# Estimates from a network trained on simulations for real and hypothetical materials

compound & symmetry & theory & limiting efficiency of a 0.5-micrometre-thick solar cell based on the direct absorption spectrum [%] \\
\hline
SrScAgSb2Te6 & I-43m & ML-r²SCAN+rVV10 shifted to the HSE06 gap & 24.9 \\